Q: What does ML-r2SCAN+rVV10 shifted to the HSE06 gap give for LaCd3As3 in P63/mmc?
A: The birefringence at long wavelengths is 0.10.

Task: estimate the ML-r2SCAN shifted to the HSE06 gap result for SrCu2F8 in C2.
Answer: birefringence at long wavelengths 0.25

Q: What does ML-r2SCAN+rVV10 shifted to the HSE06 gap give for CsSrAl2OsBr14 in P-1?
A: The birefringence at long wavelengths is 0.14.

Task: estimate the ML-r2SCAN+rVV10 shifted to the HSE06 gap result for RbGdSe2 in R-3m.
Answer: birefringence at long wavelengths 0.11

Task: estimate the ML-r2SCAN+U shifted to the HSE06 gap result for Ba2Cu2CoGaO7 in Ima2.
Answer: birefringence at long wavelengths 0.20

Task: estimate the ML-r2SCAN+rVV10 shifted to the HSE06 gap result for Ba2MnBr6 in P21/c.
Answer: birefringence at long wavelengths 0.017

Task: estimate the ML-r2SCAN shifted to the HSE06 gap result for Zr2Co2InSb in I-42d.
Answer: birefringence at long wavelengths 0.016

Q: What does ML-r2SCAN+U shifted to the HSE06 gap give for LiMnScF6 in P42nm?
A: The birefringence at long wavelengths is 0.03.

Q: What does ML-r2SCAN shifted to the HSE06 gap give for ScLuO3 in Pnma?
A: The birefringence at long wavelengths is 0.06.

Q: What does ML-r2SCAN+rVV10 shifted to the HSE06 gap give for Zr4H12BNaO12Sr in P1?
A: The birefringence at long wavelengths is 0.05.

Task: estimate the ML-r2SCAN+rVV10 shifted to the HSE06 gap result for SrAgBiSe3 in P21/m.
Answer: birefringence at long wavelengths 0.13

Q: What does ML-r2SCAN shifted to the HSE06 gap give for Tl4Cd3F10 in I4/mmm?
A: The birefringence at long wavelengths is 0.006.